Surrogate-model predictions

surrogate r2SCAN meta-GGA gives interstitial vanadium diffusion in rutile GeO2 (q=+4) a migration barrier of 0.97 eV.